A fitted model's guesses

[ML-r2SCAN] Bi₃Mg₃NiPd₄Pt₂₁ (space group Pc): plasma frequency = 2.69 eV
[ML-r2SCAN] C₈In₅Ti₁₂ (space group P-6m2): plasma frequency = 3.05 eV
[ML-r2SCAN] HfMo₄Sc (space group F-43m): plasma frequency = 5.02 eV
[ML-r2SCAN+rVV10, from the Fermi surface] Cu₂KSe₄Si (space group I-42m): mean plasma frequency = 1.99 eV
[ML-r2SCAN, from the Fermi surface] Ba₂Na₂Pb (space group I4/mmm): mean plasma frequency = 2.01 eV
[ML-r2SCAN+rVV10] Al₃Pd (space group R-3m): plasma frequency = 5.78 eV
[ML-r2SCAN] Co₆Ga₅Mg (space group Immm): plasma frequency = 3.70 eV
[ML-r2SCAN] C₃Cr₂In₃Zr₄ (space group C2/c): plasma frequency = 1.93 eV